None of the values below was calculated or measured; each is a machine-learned estimate of what the named method would yield. Some random noise has been added.

Going by ML-HSE06, the trapping energy (energy released when the neutral cluster binds one more neutral interstitial) for silicon containing a single Hf interstitial attached to the vacancy-centred Sn3V cluster should be 1.5 eV.
The table lists the ML-HSE06 binding energy for the first-neighbour pair formed by Si occupying one Ge site and Cr substituting for Ge in germanium (remark: all defects neutral) as 0.11 eV.
In this work, the binding energy (neutral pair relative to its separate neutral parts, positive if bound) for a defect pair in germanium with one Sr atom in place of a host Ge atom next to interstitial Mo at the ML-HSE06 level is 2.37 eV.
The ML-HSE06 result for the vacancy-dopant cluster binding energy (amount by which the neutral cluster lies below all its isolated neutral parts) of the vacancy-centred Mg3CV cluster in Si (Fd-3m) is about 4.4 eV.
Note that the ML-HSE06 neutral binding energy (referenced to the two isolated neutral defects, positive if pairing is favoured) for Au occupying one Ge site and the N-on-Si substitution on neighbouring sites in SiGe is 1.5 eV.
